Estimated by a model fitted to DFT

Crystal, Method, Ideal work of separation [J/m^2]
film of In(110) on Nb5Te4(110), ML-predicted r2SCAN+rVV10, 0.7